Predictions of a model fitted to DFT (not first-principles results):

With ML-r²SCAN, we obtain for orthorhombic Gd3FeC3 (space group Cmcm) an electronic DOS at the Fermi energy of 0.293 per eV per atom.
Calculations on tetragonal La2Rh3TeGa4 (space group P-4m2) with ML-r²SCAN yield an electronic DOS at the Fermi energy of 0.556 per eV per atom.
With ML-r²SCAN, we obtain for monoclinic V4MnAl (space group C2/m) an electronic DOS at the Fermi energy of 0.76 per eV per atom.
With ML-r²SCAN, we obtain for orthorhombic Ba2PtCu (space group Amm2) an electronic DOS at the Fermi energy of 0.593 per eV per atom.
Calculations on orthorhombic Nb3Ga6Sn5 (space group Pmmn) with ML-r²SCAN yield an electronic DOS at the Fermi energy of 0.302 per eV per atom.
Calculations on TmPd2Si2 (space group I4/mmm) with ML-r²SCAN yield an electronic DOS at the Fermi energy of 0.426 per eV per atom.
With ML-r²SCAN, we obtain for monoclinic Hf3ZrPt14Rh5 (space group C2/m) an electronic DOS at the Fermi energy of 0.76 per eV per atom.
With ML-r²SCAN, we obtain for NbFeGe2 (space group Pnma) an electronic DOS at the Fermi energy of 0.423 per eV per atom.
With ML-r²SCAN, we obtain for Mg2CoGa3 (space group P-62m) an electronic DOS at the Fermi energy of 0.350 per eV per atom.
With ML-r²SCAN, we obtain for RhInP (space group Pnma) an electronic DOS at the Fermi energy of 0.337 per eV per atom.
With ML-r²SCAN, we obtain for tetragonal Y2AlSi4As3 (space group P-4m2) an electronic DOS at the Fermi energy of 0.302 per eV per atom.
With ML-r²SCAN, we obtain for Pd2TlAl (space group P4/mmm) an electronic DOS at the Fermi energy of 0.316 per eV per atom.
Calculations on Ti5Rh4In (space group P4/mmm) with ML-r²SCAN yield an electronic DOS at the Fermi energy of 0.83 per eV per atom.
With ML-r²SCAN, we obtain for hexagonal Li4Al3SnMo12Rh4 (space group P6/mmm) an electronic DOS at the Fermi energy of 0.545 per eV per atom.
With ML-r²SCAN, we obtain for monoclinic La3Si6Ag6Rh4 (space group C2/m) an electronic DOS at the Fermi energy of 0.463 per eV per atom.
Calculations on monoclinic Y3Al2Ge4 (space group C2/m) with ML-r²SCAN yield an electronic DOS at the Fermi energy of 0.339 per eV per atom.
With ML-r²SCAN, we obtain for monoclinic YMg8Fe5Cu2Rh (space group C2/m) an electronic DOS at the Fermi energy of 0.537 per eV per atom.
With ML-r²SCAN, we obtain for rhombohedral Ti2Zn4MoPPd7 (space group R-3m) an electronic DOS at the Fermi energy of 0.494 per eV per atom.
With ML-r²SCAN, we obtain for orthorhombic Sr2SnP (space group Pmmn) an electronic DOS at the Fermi energy of 0.339 per eV per atom.
With ML-r²SCAN, we obtain for Yb4PtAu (space group P4/mmm) an electronic DOS at the Fermi energy of 1.03 per eV per atom.
Calculations on YNi2Sn (space group Fm-3m) with ML-r²SCAN yield an electronic DOS at the Fermi energy of 0.692 per eV per atom.
Calculations on orthorhombic Au2Ga3 (space group Cmcm) with ML-r²SCAN yield an electronic DOS at the Fermi energy of 0.266 per eV per atom.
Calculations on Ba7ZnSb2As2 (space group I4/mmm) with ML-r²SCAN yield an electronic DOS at the Fermi energy of 0.161 per eV per atom.
Calculations on tetragonal Hf4ZrNi4PdAu (space group P4/mmm) with ML-r²SCAN yield an electronic DOS at the Fermi energy of 0.524 per eV per atom.
With ML-r²SCAN, we obtain for Sc5Ga2Sb (space group I4/mcm) an electronic DOS at the Fermi energy of 0.74 per eV per atom.
With ML-r²SCAN, we obtain for CrBe5 (space group P6/mmm) an electronic DOS at the Fermi energy of 0.200 per eV per atom.
Calculations on tetragonal Pt2PdIn (space group I-4m2) with ML-r²SCAN yield an electronic DOS at the Fermi energy of 0.491 per eV per atom.
With ML-r²SCAN, we obtain for cubic Sr12V6Co (space group Im-3) an electronic DOS at the Fermi energy of 0.74 per eV per atom.
With ML-r²SCAN, we obtain for cubic SrYZnGa (space group F-43m) an electronic DOS at the Fermi energy of 0.427 per eV per atom.
Calculations on monoclinic Ba2Zr4BN4O2 (space group P2) with ML-r²SCAN yield an electronic DOS at the Fermi energy of 0.234 per eV per atom.
With ML-r²SCAN, we obtain for tetragonal Ni5AgZn4 (space group P4/mmm) an electronic DOS at the Fermi energy of 0.383 per eV per atom.
With ML-r²SCAN, we obtain for tetragonal Ca2Ir5Si2 (space group P4/mmm) an electronic DOS at the Fermi energy of 0.507 per eV per atom.